Learned estimates of DFT results for possibly hypothetical materials.

CoRuCl6 (R3) was studied in ML-r2SCAN+U+rVV10, where its magnetic moment equals 0.120 μB/atom.